Crystal & Symmetry & System & Functional & Ionization potential [eV] \\
\hline
ordered NaHf0.5Zr1.5Ag3O6 & C2/m & (11-1) surface & ML-r2SCAN & 5.22 \\